At the ML-r²SCAN level, crystalline Ti3TlC4/a-ZrO2 (remark: a learned potential made the glass; this method failed a lab check) shows an EWF of 3.81 eV.